According to ML-r²SCAN, quasi-harmonic to first order, YVS4 (space group P2/c) has a direction-averaged linear expansion coefficient α$_L$(300 K) computed with the r2SCAN functional of 13.8 ppm/K. At the ML-r2SCAN meta-GGA level, barium iridium silicide (Ba$_2$IrSi) (space group Amm2, no. 38) shows a Drude plasma energy ħΩ_p of 2.95 eV. At the ML-HSE06 hybrid DFT level, Mg-Si-Al-O glass (cation ratio Mg:Si:Al = 50:29:21) (remark: a learned potential made the glass) shows an estimated bandgap with tail states of 5.15 eV. According to ML-r²SCAN+U, MgTiO3 (space group R3c) has a modulus of rigidity (G) of 97 GPa.